# Properties predicted by machine learning for possibly hypothetical materials

[ML-r2SCAN+rVV10 with HSE06 band edges] P4/nmm PrOBr(001) on Immm Li2PdO2(011) (remark: 4f levels left out): valence band step from Li₂PdO₂ to PrOBr = -2.8 eV
[ML-r2SCAN+rVV10 with HSE06 band edges] InS (010)/BaSnO₃ (100), coincidence cell 3: valence band step from BaSnO₃ to InS = 1.9 eV
[ML-r2SCAN+rVV10 with HSE06 band edges] RuAl₂ (001)/SrS (100): valence band step from SrS to RuAl₂ = 2.8 eV
[ML-r2SCAN+rVV10 with HSE06 band edges] cubic BN (111)B/Ca₃WO₆ (001): valence band step from Ca₃WO₆ to BN = 2.4 eV